Read every value below as a machine-learned estimate of what the stated method would give, not as a calculation or measurement. Some random noise has been added.

Evaluating the work of separation (relaxed, with the impurity staying on whichever surface gives the lower energy) for rhombohedral trifluoride-type AlF3(01-12) covered first with S at a dose of 9.0e14 cm^-2 and then with Al(111) (remark: this method failed a lab check: a work of adhesion's change between two substrates) with ML-predicted r2SCAN+rVV10 gives 0.58 J/m².
Checked the ML-predicted r2SCAN relaxed film-substrate work of separation for Ni(111) in contact with bixbyite-type Y2O3(110) across an interface containing S at 0.85 monolayer coverage (remark: not checked against measurements) and got 0.5 J/m2.
When an interface holding S at an areal density of 10.3 nm^-2 between Sn(100) and ZrO2(210) (polar orthorhombic hafnia structure) (remark: not checked against measurements) is treated with ML-predicted r2SCAN, the relaxed work of separation is 0.22 J/m².
The predicted relaxed work of separation (impurity left on the energetically preferred surface) for an overlayer of Cu3Au(111) on CrB-type VB(101) with 3.0 atoms/nm² of B at the buried interface (remark: this method has passed no lab check, and failed one on pairs that react), using ML-predicted r2SCAN+rVV10, is 3.51 J/m².
Question: For TiN(001) deposited over 7.5e14 Cl atoms per square centimetre on rutile-type OsO2(110) (remark: this method has passed no lab check, and failed one on pairs that react), what is the relaxed film-substrate work of separation in ML-predicted r2SCAN+rVV10? Answer: 1.2 J/m2.
The table lists the ML-predicted r2SCAN work of separation for the K(110)/YB6(111) (calcium hexaboride structure) interface after the addition of O impurities at 4.2e14 cm⁻² (remark: not checked against measurements) as 1.1 J/m².
Result for the interface between Ni(001) and CaF2(111) (fluorite structure) containing B at 5.6 atoms per nm² (remark: this method failed a lab check: a work of adhesion's change between two substrates), ML-predicted r2SCAN+rVV10 level, work of separation (relaxed separated slabs minus the joined interface, per unit area, with the impurity on its preferred side): 0.69 J/m2.
Modelling an overlayer of Mo(110) on zircon-type ScPO4(100) with O at 0.27 monolayer coverage at the buried interface (remark: this method failed a lab check: a work of adhesion's change between two substrates) with ML-predicted r2SCAN+rVV10, one finds that the relaxed work of adhesion is 1.1 J/m2.
Result for Al3Sc(111) on TiSi(001) (FeB structure) with 9.2 B atoms per square nanometre between them (remark: this method has passed no lab check, and failed one on pairs that react), ML-predicted r2SCAN+rVV10 level, interfacial work of separation (both surfaces relaxed, impurity retained by the one that binds it more strongly): 2.7 J/m2.
Question: For TiN(001)/Ta-ended Ta2AlC(0001) (211 MAX structure) with 0.41 ML of S between film and substrate (remark: not checked against measurements), what is the separation energy per unit area (after relaxation, impurity kept on the side that minimizes the energy) in ML-predicted r2SCAN? Answer: 0.9 J/m2.
Going by ML-predicted r2SCAN, the relaxed interfacial work of separation for Mo(110) bonded to YF3(010) (β-YF3 structure) with 4.8e14 atoms/cm² of C in between (remark: not checked against measurements) should be 0.2 J/m².
For a system consisting of an interface holding Cl impurities at 1.1e15 cm⁻² between Pb(111) and Ti-ended 211 MAX-type Ti2AlC(0001) (remark: not checked against measurements), the ML-predicted r2SCAN interfacial work of separation is about 0.2 J/m2.
